film of PdSb2 (100) [Pa-3] on Si3N4 (0001) [P6_3/m] by ML-r2SCAN+rVV10 with HSE06 band edges (remark: this method failed a lab check) → n-type barrier height 4.56 eV
RbHf6N8 (space group No. 10) by ML-DFT (r2SCAN) → bulk modulus B0 114 GPa
amorphous Ge–As–Sb–Se (16 at.% Ge, 2 at.% As, 18 at.% Sb and 64 at.% Se) by ML-hybrid DFT (HSE06) (remark: a learned potential made the glass) → predicted Eg excluding tail states 2.21 eV
Mo5ReSbTe7 (space group P1) by ML-DFT (r2SCAN) → modulus of rigidity 20.3 GPa
LaBi3O6 (space group P-1), neutral La vacancy, La-rich by ML-DFT (r2SCAN) → defect formation energy 11.87 eV
amorphous Mg0.37In0.35W0.19Sn0.09Ox by ML-r2SCAN with HSE06's shift (remark: a learned potential made the glass; this method failed a lab check) → predicted Tauc bandgap Eg 3.77 eV
Dy6Al2O (110) surface (space group No. 225) by ML-DFT (r2SCAN) → surface energy per unit area 1.22 J/m²
Pt2CoGe (001) surface (space group No. 69) by ML-DFT (r2SCAN) → surface energy per unit area 1.55 J/m²
Co(0001) on HfSiO4(100) (zircon structure) by ML-r2SCAN+rVV10 (remark: this method failed a lab check) → work of separation 1.04 J/m²
AgFe on top of a-ZrO2 by ML-DFT (r2SCAN) (remark: a learned potential made the glass; this method failed a lab check) → WF_eff 4.02 eV
La(SeO3)Cl (space group No. 62) by ML-DFT (r2SCAN) → low-frequency dielectric constant 10.1
Cs2TeCl6 (100) [Fm-3m] covered by C (0001) [P6_3/mmc] by ML-r2SCAN+rVV10 (remark: this method failed a lab check) → work of separation 0.21 J/m²
amorphous Pb0.6Ti0.4Ox by ML-DFT (r2SCAN) (remark: a learned potential made the glass) → static dielectric constant 23.8
BaRa3Ca3MgO8 (space group Pm) by ML-DFT (r2SCAN) → isotropic average of the lattice thermal conductivity tensor at 300 K without isotopic disorder (phonon Boltzmann equation, r2SCAN meta-GGA) 1.75 W/(m·K)
Rb2Ge2S5 (space group I-4) by ML-r2SCAN+rVV10 → predicted energy band gap 2.99 eV
LiCoSiO4 (space group No. 91) by ML-r2SCAN+U+rVV10 → formation enthalpy -2.31 eV atom⁻¹
MgSc2Si2O8 (space group No. 14), at a temperature of 300 K by ML-DFT (r2SCAN) → isotopically pure lattice thermal conductivity 6.0 W/(m·K)
HgMgTe2 (space group No. 160) by ML-r2SCAN+rVV10 → mean linear CTE at 300 K 4.3 10⁻⁶/K
Ti (0001) deposited on AlF3 (01−12) by ML-r2SCAN+rVV10 with HSE06 band edges → n-type barrier height 2.94 eV
CaI2 (0001) [P-3m1] deposited on ZrO2 (110) [P2_1/c] by ML-r2SCAN+rVV10 with HSE06 band edges → hole barrier from CaI2 into ZrO2 -0.29 eV
RbSiH2 (space group No. 78) by ML-r2SCAN+rVV10 → formation enthalpy -0.21 eV atom⁻¹
amorphous Si19S76Sb5 by ML-DFT (r2SCAN) (remark: a learned potential made the glass) → static dielectric constant 5.77
La0.5Y0.5Al0.75Sc0.25O3/SrTi0.75Sn0.25O3 interface, (001) orientation, at the in-plane lattice constant of KNbO3 by an ML model of a dielectric-dependent hybrid + spin-orbit coupling (remark: this method failed a lab check) → electron barrier from La0.5Y0.5Al0.75Sc0.25O3 into SrSn0.25Ti0.75O3 -2.80 eV
RuPdCa4 (space group No. 12) by ML-DFT (r2SCAN) → bulk modulus B0 32.0 GPa
OsSb2 (101) [Pnnm] deposited on SnO2 (100) [P4_2/mnm] by ML-r2SCAN+rVV10 with HSE06 band edges → hole barrier from OsSb2 into SnO2 2.99 eV
CsLu2AsO4 (space group Cmcm), (100) surface by ML-DFT (r2SCAN) → surface energy per unit area 0.27 J/m²
YIn23Al8P32 (space group No. 111) by ML-r2SCANh → predicted energy band gap 2.21 eV
Ti2MnAg (110) surface (space group No. 123) by ML-DFT (r2SCAN) → surface energy per unit area 1.71 J/m²
Tl2Mn3Br8 (space group C2/m) by ML-HSE06, on the structure from r2SCAN+U+rVV10 → optical dielectric constant ε∞ calculated with HSE06 3.64
iridium (space group No. 225), P as a dilute alloying solute by ML-DFT (r2SCAN) → impurity solution energy relative to its pure element 1.24 eV
NaTlZnCl4 (space group P21/m) by ML-hybrid DFT (HSE06) → predicted energy band gap 5.23 eV
Tl (0001) deposited on SnO2 (100) by ML-r2SCAN+rVV10 (remark: this method failed a lab check) → work of separation 0.78 J/m²